Rough figures, taken from calculations and perturbed at random.

Evaluating the binding energy of the complex for Al(In)^0 + Mg(In)^1- → (Al(In)-Mg(In))^1- (isolated defects minus complex) for a nearest-neighbor Al(In)–Mg(In) pair in bixbyite In2O3 with approximate PBE0 gives 0.29 eV.
Result for Al on Si's site next to Y on Zr's site in ZrSiO4 (I41/amd), approximate HSE06 level, trap level E_t − E_v (2-/1-): about 1.1 eV.
Question: For the Y–vacancy pair moving on the B sublattice in zincblende BN (3- charge state), what is the 3D migration barrier in approximate r²SCAN? Answer: 5.4 eV.
The approximate r²SCAN prediction for the 3D migration barrier of Zr migration by the vacancy mechanism in TaN (P-6m2, WC-type, on Ta's site, paired with a vacancy of Ta) is about 4.6 eV.
For C replacing Ge or Si at the interface between Si0.5Ge0.5 and the Si(110) substrate (1.19×10¹⁴/cm²) (remark: the alloy is an ordered stand-in), the ΔE_seg (Si0.5Ge0.5 bulk → interface) at the approximate r²SCAN level of theory is -0.12 eV.
We report the approximate r²SCAN 3D migration barrier for Ge diffusing interstitially in zincblende GaP (2+ charge state) as about 1.3 eV.
For reference, the approximate HSE06 binding energy of the complex for neutral defects (isolated defects minus complex) for a nearest-neighbor V(O)–H(i) pair in C-type Sc2O3 (remark: the atom fills the vacancy) is about 3.21 eV.
The approximate HSE06 + spin-orbit coupling data give the band offset CBM(In0.9375Ga0.0625P0.3125Sb0.6875) − CBM(In0.25Ga0.75P0.1875Sb0.8125) for In0.25Ga0.75P0.1875Sb0.8125/In0.9375Ga0.0625P0.3125Sb0.6875 on Al0.9375Ga0.0625Sb(001) as -0.32 eV.
